compound & space group & method & result \\
\hline
KPuCl6 & C2/m & ML-r²SCAN and r²SCAN+rVV10 & electronic part of the relative permittivity (ε$_{el}$) 3.41 \\
AuBaScTe$_3$(102) surface & P2$_1$/m & ML-r²SCAN+rVV10 & ionization energy 4.27 eV \\